orthorhombic CrMg2S8Sc3 [P212121] by ML-r²SCAN+rVV10 → orientation-averaged linear expansion coefficient α(300 K) 6.8 ppm/°C
Ba2CrTaO6 [P63/mmc] by ML-r²SCAN+U → orientation-averaged linear expansion coefficient α(300 K) 8.9 ppm/°C